Surrogate-model predictions

Within ML-predicted r2SCAN+rVV10, Fe(110) on HfIr3(100) is found to have an ideal work of separation of 5.07 J/m2.
SnO2(110) on Ag2O(100) was studied in ML-predicted r2SCAN+rVV10, where its ideal work of separation equals 1.16 J/m2.
ScNiSb(110) on Si3Ge(112) [diamond structure (110)] was studied in ML-predicted r2SCAN+rVV10, where its ideal work of separation equals 2.14 J/m2.
Within ML-predicted r2SCAN+rVV10, P4/mmm TiAl(110) on C2/m Ni3Sn4(001) is found to have an ideal work of separation of 3.17 J/m2.
P-3m1 TiS2(0001) on P-3m1 MgBe2N2(0001) was studied in ML-predicted r2SCAN+rVV10, where its ideal work of separation equals 0.53 J/m2.
PbTi3O7(100) on cubic ZnS(110) was studied in ML-predicted r2SCAN+rVV10, where its ideal work of separation equals 0.82 J/m2.
Li(100) on Nb2AlC(0001) was studied in ML-predicted r2SCAN+rVV10, where its ideal work of separation equals 2.1 J/m2.
Within ML-predicted r2SCAN+rVV10, Fm-3m MnSe(100) on P-43m Cu3VS4(100) is found to have an ideal work of separation of 1 J/m2.
KLaS2(10-14) on Ge(100) was studied in ML-predicted r2SCAN+rVV10, where its ideal work of separation equals 0.73 J/m2.
Within ML-predicted r2SCAN+rVV10, Pm-3m MgAg(111) on Fd-3m Si(100) (remark: this method failed a lab check: work of separation) is found to have an ideal work of separation of 1.98 J/m2.
Within ML-predicted r2SCAN+rVV10, Mg(0001) on HfIr3(111) is found to have an ideal work of separation of 3.04 J/m2.
Within ML-predicted r2SCAN+rVV10, Zn2V2O7(110) on MgF2(100) is found to have an ideal work of separation of 0.76 J/m2.
Within ML-predicted r2SCAN+rVV10, Pnma SrCaSn(100) on P63mc PbI2(0001) is found to have an ideal work of separation of 0.36 J/m2.
Within ML-predicted r2SCAN+rVV10, orthorhombic perovskite-type LaGaO3(100) covered by Al(001) (remark: this method failed a lab check: a work of adhesion's change between two substrates) is found to have an ideal work of separation of 1.57 J/m2.
TaN-terminated TaN(11−21) (ε-TaN type) covered by Pd(001) was studied in ML-predicted r2SCAN+rVV10 (remark: this method has passed no lab check, and failed one on pairs that react), where its ideal work of separation equals 3.78 J/m2.
Within ML-predicted r2SCAN+rVV10, WSi2(110) on Pd(110) is found to have an ideal work of separation of 4.36 J/m2.